Machine-learning estimates, not calculations

estimated r2SCAN+rVV10 predicts that KErTe₂(0001) [R3̄m] on top of RbHoS₂(112̄0) [R3̄m] has a work of separation W_sep of 0.4 J m-2.
estimated r2SCAN+rVV10 gives W(110)/MoSi₂(001) (remark: this method has passed no lab check, and failed one on pairs that react) a work of separation W_sep of 4.8 J m-2.
estimated r2SCAN+rVV10 gives Ni₃N(0001) [P6₃22] on top of GaP(111)A [F4̄3m] (remark: this method failed a lab check: work of separation) a work of separation W_sep of 2.8 J m-2.
estimated r2SCAN+rVV10 predicts that Pd₃Te₂(110) [Cmcm] on top of TaAs(103) [I4₁md] has a work of separation W_sep of 1.7 J m-2.